Surrogate-model predictions

| Crystal | System | Functional | Remark | Acceptor ionization energy (−/0) [eV] |
|---|---|---|---|---|
| wurtzite AlN | Sc atom occupying an Al lattice site neighboring a Ga atom occupying a N lattice site | surrogate DFT-HSE06 | shallow levels aren't counted | 3.51 |